Estimated by a model fitted to DFT

| crystal | method | remark | work of separation (WoS) [J/m²] |
|---|---|---|---|
| orthorhombic PrScO3(100)/cubic OsSi(100) | estimated r2SCAN+rVV10 | - | 2.14 |
| tetragonal IrO2(101)/hexagonal PrBr3(10-10) | estimated r2SCAN+rVV10 | this method failed a lab check: work of separation | 0.84 |
| monoclinic SrSiO3(11-1)/orthorhombic Sr2PdO3(001) | estimated r2SCAN+rVV10 | - | 0.44 |
| Cmcm VB(010) on F-43m ZnSe(110) | estimated r2SCAN+rVV10 | this method failed a lab check: work of separation | 2.27 |
| orthorhombic NiSb2(110)/tetragonal ZnGeP2(110) | estimated r2SCAN+rVV10 | this method failed a lab check: work of separation | 1.42 |
| tetragonal HfO2(100)/cubic C(100) | estimated r2SCAN+rVV10 | - | 1.37 |
| tetragonal Ga2Te5(100)/hexagonal CaAgP(10-10) | estimated r2SCAN+rVV10 | - | 1.08 |
| R32 Ni3Se2(01-12) on Fm-3m HfN(100) | estimated r2SCAN+rVV10 | - | 1.3 |